Estimates for ideal, clean interfaces

compound  theory  work of separation per unit area [J m-2]
Fm-3m ZrB12(111) on Pm-3m TbHg(111)  estimated r²SCAN+rVV10  3.97